## FeIn2O10SnV3 in R3
ML-r²SCAN+U results
remark: without LO-TO splitting
highest phonon wavenumber at q = 0 (without LO–TO splitting): 660 cm^-1

## S8Ta2V3(110) surface in C2/m
ML-r²SCAN+D4 results
workfunction: 4.98 eV

## BiRbTe2(0001) surface in R-3m, from the bulk band edges
ML-HSE results
ionization energy: 2.63 eV

## BiOF (001)/BP (110) heterojunction
ML-r²SCAN+rVV10 with HSE06 band edges results
VBM of the film relative to the substrate: -3.08 eV

## Na dissolved in Ag at 650 K
ML-r²SCAN results
free energy of solute segregation to grain boundaries: -0.25 eV

## InAsSb (Sb content 12.5%)/In0.3125Al0.6875As0.375Sb0.625 heterojunction on GaP0.25Sb0.75(001)
ML-HSE06 with spin–orbit coupling results
remark: this method failed a lab check
CBM of the second layer relative to the first layer: 1.21 eV

## H3IO6Sr2(20-21) surface in P-62m, from the bulk band edges
ML-HSE results
ionization energy: 6.63 eV

## Hf2N2S in P63/mmc, Va_{N}
ML-HSE results
remark: further charges may be stable
(+1/0) defect level above the top of the valence band: 1.74 eV

## Al2Cl8GaIn in P-3m1
ML-r²SCAN+rVV10 results
effective mass (holes): 4.7 m₀

## AgClITl in Pmmm
ML-HSE06, on the structure from r²SCAN+rVV10 results
ε∞ (HSE06): 5.20

## (B,Li)Ox-inserted amorphous SiO2/HfO2 (inserted cations: 75% B, 25% Li)
ML-r²SCAN results
remark: a learned potential made the glass; this method failed a lab check; the HfO2 is largely crystalline
threshold voltage shift: -0.582 V

## AlMo2Nb in Ama2
ML-r²SCAN, from the Fermi surface results
mean plasma energy ħω_p: 2.80 eV

## NiAl2S4 in R-3m
ML-r²SCAN+rVV10 results
shear modulus μ: 26.3 GPa

## Al2FeGaSc2Si2V in P3m1
ML-r²SCAN results
ħω_p: 1.44 eV

## Be4MnN4 in P-1
ML-r²SCAN results
electron band mass: 1.85 m₀

## MgAl2Se4 (0001)/XeF2 (101) heterojunction
ML-r²SCAN+rVV10 with HSE06 band edges results
VBM of the film relative to the substrate: 2.99 eV